Predictions of a model fitted to DFT (not calculations)

Q: What does ML-r2SCAN+D4 give for a (0001) slab of Dy₂S₃ (dysprosium sulfide) [R3̄m, no. 166] (remark: 4f levels left out)?
A: The VBM depth below vacuum is 7.37 eV.